Calculated results with some random noise added

{"compound": "SiC", "space_group": "P63mc", "system": "S on the Si site paired with a Si vacancy in charge state -2, 4H", "method": "approximate r2SCAN", "migration barrier (within the (0 0 1) plane) [eV]": 4.88}